Q: What does ML-r2SCAN give for Nb4AlBe10 [P6/mmm]?
A: The compression modulus is 160 GPa.

Q: What does ML-r2SCAN give for crystalline Cd on amorphous HfO2 (remark: a learned potential made the glass)?
A: The unrelaxed W_ad is 0.4 J/m².